Surrogate-model predictions

Task: estimate the ML-estimated r2SCAN+rVV10 result for a BaAu2P4(011)/CdCl2(0001) stack.
Answer: work of separation 0.2 J/m²

Q: What does ML-estimated r2SCAN+rVV10 give for Al3Sc(111) on TiO2(101) (rutile structure) (remark: this method failed a lab check: a work of adhesion's change between two substrates)?
A: The work of separation is 1.7 J/m².

Task: estimate the ML-estimated r2SCAN+rVV10 result for P42/mnm MoO2(101) on Pnna SnWO4(010) (remark: this method failed a lab check: work of separation).
Answer: work of separation 1.2 J/m²

Q: What does ML-estimated r2SCAN+rVV10 give for a Ti5Te4(110)/Ca3V2O8(100) stack (remark: this method failed a lab check: work of separation)?
A: The work of separation is 1 J/m².

Task: estimate the ML-estimated r2SCAN+rVV10 result for a Li2Te(111)/hexagonal ZnS(0001)A stack.
Answer: work of separation 0.4 J/m²

Task: estimate the ML-estimated r2SCAN+rVV10 result for Pt3Sn(111) on a SiC(11−20) (4H type) substrate (remark: this method failed its lab check).
Answer: work of separation 3.3 J/m²

Task: estimate the ML-estimated r2SCAN+rVV10 result for a Ti5Te4(110)/BaAg2(011) stack.
Answer: work of separation 0.7 J/m²

Q: What does ML-estimated r2SCAN+rVV10 give for Pna21 ZnCl2(010) on Fm-3m Ar(110)?
A: The work of separation is 0.1 J/m².

Task: estimate the ML-estimated r2SCAN+rVV10 result for a BaSnF6(10-10)/Rh2O3(100) stack.
Answer: work of separation 1.1 J/m²

Task: estimate the ML-estimated r2SCAN+rVV10 result for a V6Si5(010)/MoSi2(001) stack.
Answer: work of separation 3.3 J/m²

Task: estimate the ML-estimated r2SCAN+rVV10 result for I41/a BaWO4(001) on Amm2 BaTiO3(100).
Answer: work of separation 1.2 J/m²

Q: What does ML-estimated r2SCAN+rVV10 give for a RhTe(10-10)/SrHfO3(001) stack (remark: this method failed a lab check: work of separation)?
A: The work of separation is 0.6 J/m².

Task: estimate the ML-estimated r2SCAN+rVV10 result for P42/mnm SnO2(100) on P-31m CdAs2O6(10-10).
Answer: work of separation 0.7 J/m²

Q: What does ML-estimated r2SCAN+rVV10 give for a Ti3Se4(10-10)/CaCrO4(101) stack (remark: this method failed a lab check: work of separation)?
A: The work of separation is 1.9 J/m².

Task: estimate the ML-estimated r2SCAN+rVV10 result for Im-3m W(110) on R-3m Sb(0001).
Answer: work of separation 1.9 J/m²

Q: What does ML-estimated r2SCAN+rVV10 give for an YAg(100)/Ba3SnO(110) stack?
A: The work of separation is 1 J/m².

Task: estimate the ML-estimated r2SCAN+rVV10 result for P21/m ZrSe3(001) on R-3m LiCoO2(10-14).
Answer: work of separation 0.6 J/m²

Q: What does ML-estimated r2SCAN+rVV10 give for a NbB(111)/LaBr3(11-20) stack (remark: this method failed a lab check: work of separation)?
A: The work of separation is 0.8 J/m².

Task: estimate the ML-estimated r2SCAN+rVV10 result for an AlInP2(100) [zincblende (110)]/Li2CN2(101) stack.
Answer: work of separation 0.5 J/m²

Task: estimate the ML-estimated r2SCAN+rVV10 result for a FePt(001)/Sm2O2S(01-11) stack (remark: this method failed a lab check: work of separation).
Answer: work of separation 2.1 J/m²

Task: estimate the ML-estimated r2SCAN+rVV10 result for R-3c LaCuO3(01-12) on Fm-3m NaCl(100) (remark: this method failed a lab check: work of separation).
Answer: work of separation 1 J/m²

Q: What does ML-estimated r2SCAN+rVV10 give for a WSi2(110)/CdAs2(100) stack (remark: this method failed a lab check: work of separation)?
A: The work of separation is 1.7 J/m².

Task: estimate the ML-estimated r2SCAN+rVV10 result for a NiMnSb(111)/Os(10-10) stack.
Answer: work of separation 4.4 J/m²

Task: estimate the ML-estimated r2SCAN+rVV10 result for Ir(111) on an orthorhombic perovskite-type LaScO3(001) substrate (remark: this method failed a lab check: a work of adhesion's change between two substrates).
Answer: work of separation 1.5 J/m²

Task: estimate the ML-estimated r2SCAN+rVV10 result for Imm2 Cu2GeTe3(121) on Cmc21 Zn2PN3(100) (remark: this method failed a lab check: work of separation).
Answer: work of separation 0.7 J/m²

Task: estimate the ML-estimated r2SCAN+rVV10 result for a LaMg3(111)/CuAlSe2(101) stack (remark: this method failed a lab check: work of separation).
Answer: work of separation 1.4 J/m²

Task: estimate the ML-estimated r2SCAN+rVV10 result for a TaS3(10-1)/HfSi(001) stack.
Answer: work of separation 0.9 J/m²

Q: What does ML-estimated r2SCAN+rVV10 give for Ca(111) on a calcium hexaboride-type YB6(111) substrate (remark: this method has passed no lab check, and failed one on pairs that react)?
A: The work of separation is 1.7 J/m².

Task: estimate the ML-estimated r2SCAN+rVV10 result for Bi(0001) on a rock salt-type KCl(001) substrate (remark: this method failed a lab check: a work of adhesion's change between two substrates).
Answer: work of separation 0.2 J/m²

Task: estimate the ML-estimated r2SCAN+rVV10 result for Cmcm CaTi2O4(010) on Cmcm SrSn(010).
Answer: work of separation 1.3 J/m²

Q: What does ML-estimated r2SCAN+rVV10 give for a SrCaGe(001)/MoO3(100) stack?
A: The work of separation is 2.2 J/m².

Task: estimate the ML-estimated r2SCAN+rVV10 result for W(110) on a B-ended aluminium diboride-type MgB2(0001) substrate (remark: this method has passed no lab check, and failed one on pairs that react).
Answer: work of separation 6.5 J/m²